Machine-learning estimates for materials that may not exist (not first-principles results)

MoC(10-10) contact on Ag2ZnSiS4(010), fit 2 | ML-r²SCAN+rVV10 with HSE06 band edges (remark: this method failed a lab check) | barrier height Φ_Bn: 1.33 eV
Ta2GaC(0001) contact on NbO2(101) | ML-r²SCAN+rVV10 with HSE06 band edges (remark: this method failed a lab check) | barrier height Φ_Bn: 0.40 eV
P4/mmm MnIr(110) on Ia-3 Dy2O3(110) | ML-r²SCAN+rVV10 with HSE06 band edges (remark: this method failed a lab check; 4f levels left out) | barrier height Φ_Bn: 1.96 eV
Im-3m Na(110) on F-43m GaAs(110) | ML-r²SCAN+rVV10 with HSE06 band edges (remark: this method failed a lab check) | barrier height Φ_Bn: 0.64 eV
RuB2(001) contact on rhombohedral Al2O3(01-12), fit 3 | ML-r²SCAN+rVV10 with HSE06 band edges (remark: this method failed a lab check) | barrier height Φ_Bn: 4.08 eV
Im-3m K(100) on P42/mnm MgF2(110) | ML-r²SCAN+rVV10 with HSE06 band edges (remark: this method failed a lab check) | barrier height Φ_Bn: 1.17 eV
TiSi2(111) (Fddd) contact on Ba2ZrS4(001) | ML-r²SCAN+rVV10 with HSE06 band edges (remark: this method failed a lab check) | barrier height Φ_Bn: -0.57 eV
hexagonal C(0001) contact on MnO2(100) | ML-r²SCAN+rVV10 with HSE06 band edges (remark: this method failed a lab check) | barrier height Φ_Bn: 0.42 eV
C2/m TaAs2(20-1) on P-3m1 Ge2Sb2Te5(0001) | ML-r²SCAN+rVV10 with HSE06 band edges (remark: this method failed a lab check) | barrier height Φ_Bn: 0.21 eV
VH2(111) contact on MgV2O6(10-1), fit 4 | ML-r²SCAN+rVV10 with HSE06 band edges (remark: this method failed a lab check) | barrier height Φ_Bn: 0.57 eV
PrMg2(111) contact on PoO2(111) | ML-r²SCAN+rVV10 with HSE06 band edges (remark: this method failed a lab check; 4f levels left out) | barrier height Φ_Bn: -0.32 eV
ZrSiS(001) contact on BaPdS2(110) | ML-r²SCAN+rVV10 with HSE06 band edges (remark: this method failed a lab check) | barrier height Φ_Bn: 0.68 eV
Ni2In3(01-11) contact on hexagonal MoTe2(0001) | ML-r²SCAN+rVV10 with HSE06 band edges (remark: this method failed a lab check) | barrier height Φ_Bn: 0.34 eV
BaMoO3(100) contact on CuAlS2(110) | ML-r²SCAN+rVV10 with HSE06 band edges (remark: this method failed a lab check) | barrier height Φ_Bn: 1.52 eV
NbGe2(0001) contact on MgSb2O6(100), fit 2 | ML-r²SCAN+rVV10 with HSE06 band edges (remark: this method failed a lab check) | barrier height Φ_Bn: -0.05 eV
P4/mmm MnPd(001) on R-3m RbLuSe2(10-14) | ML-r²SCAN+rVV10 with HSE06 band edges (remark: this method failed a lab check) | barrier height Φ_Bn: 0.82 eV